Machine-learning estimates for possibly hypothetical materials (not calculations):

With ML-HSE06+SOC, we obtain for InN/AlGaN (Al fraction 0.125), coherently strained to (0001)-oriented Al0.1875Ga0.8125N (remark: this method failed a lab check) a conduction-band offset (Al0.125Ga0.875N minus InN) of 1.5 eV.